{"formula": "amorphous Fe37Ge29Se34", "xc": "ML-r²SCAN+rVV10", "remark": "a learned potential made the glass", "Young's modulus E [GPa]": 54}